A fitted model's guesses for possibly hypothetical materials.

amorphous Si19Se56Te25 was studied in an ML model of a learned potential, where its specific mass equals 4.00 g/cm³.
amorphous S86Al14 oxynitride with 18% N was studied in an ML model of a learned potential, where its specific mass equals 2.97 g/cm³.